ML estimates for known or invented materials

compound & symmetry & theory & electronic polarisability [Å³ per formula unit] \\
\hline
LaGdAl$_2$O$_6$ & R32 & ML-HSE06 & 12.9 \\
Tm$_2$Ba$_2$GeO$_7$ & P$\bar{4}$2$_1$m & ML-HSE06 & 20.4 \\
CdBeTe$_2$ & P4$_1$2$_1$2 & ML-r2SCAN and r2SCAN+rVV10 & 17.8 \\
PdMoSeS$_3$ & P1 & ML-r2SCAN and r2SCAN+rVV10 & 23.6 \\
HgZnO$_2$ & R3m & ML-HSE06 & 8.2 \\
CaZrGe2Te7 & I41/a & ML-HSE06 & 66.3 \\
Sr$_2$RuThO$_6$ & I4/m & ML-HSE06 & 19.5 \\
Ga3RhO6 & Cmc21 & ML-r2SCAN and HSE06 & 14.2 \\
Sr$_3$Ca$_3$As$_2$H$_6$ & Pm & ML-r2SCAN and r2SCAN+rVV10 & 36.7 \\
ZnCdS$_2$ & Pna2$_1$ & ML-HSE06 & 12.1 \\
Ca$_2$HgBrClO$_2$ & C2/c & ML-HSE06 & 15.2 \\
MgAl$_2$Te$_3$Se & P1 & ML-r2SCAN and r2SCAN+rVV10 & 32.0 \\